| Crystal | Symmetry | Method | Atomization energy per atom [eV per atom] |
|---|---|---|---|
| CaLaPd2 | Pmc21 | ML-r²SCAN | 4.35 |
| Y2S5 | Fmmm | ML-r2SCAN+rVV10 | 5.13 |
| Rb2LiIrCl6 | P-3m1 | ML-r2SCAN+rVV10 | 3.54 |
| Sc3NiAl3Cu2 | P-62m | ML-r²SCAN | 4.46 |
| La4Ni5Sb4Pd5 | F-43m | ML-r²SCAN | 4.57 |
| Mg3Ta7P12 | C2/m | ML-r²SCAN | 5.36 |
| Hf2TaNi | P4/mmm | ML-r²SCAN | 6.51 |
| Ba7P6RhBr2N13 | P2/m | ML-r2SCAN+rVV10 | 5.03 |
| RbYZn2Sb2O | P4/nmm | ML-r2SCAN+rVV10 | 3.61 |
| Mn3PdAg2 | Cmmm | ML-r²SCAN | 3.38 |
| BiInSeO6 | P-31c | ML-r²SCAN | 3.86 |
| NaSbSe2 | C2/c | ML-r2SCAN+rVV10 | 3.09 |
| La14V2CrSn2O42 | Pbcn | ML-r²SCAN | 6.09 |
| ordered CsAgSe0.5S0.5 | P21/m | ML-r2SCAN+rVV10 | 3.05 |
| Ca2Pt4HfSb3 | Pmn21 | ML-r²SCAN | 5.06 |
| Y3ThAlSi2GeO14 | I4/mmm | ML-r²SCAN | 6.80 |
| Co4Cu3Ga2 | P-3m1 | ML-r²SCAN | 4.09 |
| MgV64Si31P32 | P-6m2 | ML-r²SCAN | 5.03 |
| ordered MgSn0.75Ge0.25Br4 | C2/m | ML-r2SCAN+rVV10 | 3.10 |
| Ni6Ge3In | C2 | ML-r²SCAN | 4.40 |
| SrSc7In8Te16 | C2/m | ML-r²SCAN | 3.70 |
| ordered SrSb1.5As1.5Au | P21 | ML-r2SCAN+rVV10 | 3.46 |
| Mg6Be2CdTe6S3 | Cmc21 | ML-r2SCAN+rVV10 | 3.53 |
| Ni3Co5 | Amm2 | ML-r²SCAN | 4.71 |
| TaZn2HgSb2Cl12 | Pm | ML-r²SCAN | 2.92 |
| Ta2OCo9 | P4/mmm | ML-r²SCAN | 5.30 |
| Ca2PaGa3Pd2Pt4C2 | P4/mmm | ML-r²SCAN | 5.34 |
| La2IrZnB | P4/mmm | ML-r²SCAN | 5.05 |
| Hf3CuSi3 | C2/m | ML-r²SCAN | 6.03 |
| Mg4CO | P-3m1 | ML-r²SCAN | 3.76 |
| Sr2Au3Ga5 | Ibam | ML-r²SCAN | 3.43 |
| Ba11Sc2Bi3O19 | R3m | ML-r²SCAN | 5.33 |